Estimated by a model fitted to DFT

Crystal & Symmetry & System & Theory & Remark & Result \\
\hline
4H-SiC & - & complex of a single Be atom replacing C and Ge on the Si sublattice at nearest-neighbour separation & surrogate HSE06 & shallow levels aren't counted & energy of the 0/-1 transition above the valence band top 0.98 eV \\
monoclinic ZrO2 & P21/c & B on Zr's site next to interstitial K & ML-predicted HSE06 & shallow levels aren't counted & ε(-1/-2) above the valence band maximum 4.88 eV \\
wurtzite AlN & P63mc & Zr_Al substitutional defect with the W-on-Al substitution as its nearest neighbour & estimated HSE06 & shallow levels aren't counted & +2/+1 ionization level above the VBM 3.23 eV \\
zinc-blende SiGe & - & Cr interstitial defect neighboring vanadium substituting for Si, ordered mixed crystal & ML-estimated HSE06 hybrid DFT & shallow levels aren't counted & (+/0) thermodynamic transition level above the valence band edge 0.54 eV \\
α-quartz SiO2 & - & single Na interstitial adjacent to the P_Si substitutional defect & ML-estimated HSE06 & shallow levels aren't counted & location of ε(0/-2) above the valence band edge 7.5 eV \\
fluorite CaF2 & - & complex of substitutional tungsten on the calcium sublattice and a hydrogen atom at an interstitial site & ML-predicted HSE06 & shallow levels aren't counted & (-1/-2) level measured from the valence band maximum 8.75 eV \\
o-HfO2 & Pca21 & Be in place of one Hf atom paired with C substituting for O & estimated HSE06 & shallow levels aren't counted & thermodynamic +4/+2 level above the valence band 2.73 eV \\
anatase TiO2 & I41/amd & nearest-neighbor pair of a W_Ti substitution and Ca substituting for Ti & estimated HSE06 & shallow levels aren't counted & transition level above valence band (+2/0) 1.03 eV \\